Approximate values from a learned model for materials that may not exist (not calculations)

| formula | symmetry | method | remark | result |
|---|---|---|---|---|
| NaAuSe$_2$(11$\bar{1}$) | No. 14 | ML-r2SCAN+rVV10 | - | VBM depth below vacuum 5.25 eV |
| tetragonal YSi$_2$(001) on top of Al$_5$C$_3$N(0001) | - | ML-r2SCAN+rVV10 | this method failed a lab check | work of separation (WoS) 0.78 J/m² |